At the ML-r2SCAN+rVV10 level, Ga2Ni2Pr (I4/mmm, no. 139) shows a ΔH_f of -0.56 eV per atom.

At the ML-r²SCAN level, Zn10Cu2Mg (Fmmm, no. 69) shows a ΔH_f of -0.04 eV per atom.